Machine-learning estimates, not calculations

{"formula": "wurtzite GaN", "sg": "P6_3mc, No. 186", "case": "W–Cd complex (W(Ga)–Cd(Ga))", "xc": "surrogate DFT-HSE06", "remark": "shallow levels aren't counted", "(2+/+) charge transition level below the CBM [eV]": 1.54}
{"formula": "monoclinic HfO2", "sg": "P21/c", "case": "F on O's site next to interstitial Na", "xc": "ML-DFT-HSE06", "remark": "shallow levels aren't counted", "acceptor ionization energy (0/−) [eV]": 5.6}